Calculated results with some random noise added

4H-silicon carbide (P6₃mc), Ge_Si–F_C pair
functional: approximate hybrid DFT (HSE06)
E_b for F_C• + Ge_Si× -> (F_C-Ge_Si)• (energy released on pairing): 0.6 eV

β-gallia, Zr_Ga–Be_Ga pair
functional: approximate hybrid DFT (HSE06)
E_b for Be_Ga× + Zr_Ga• -> (Be_Ga-Zr_Ga)• (energy released on pairing): -0.03 eV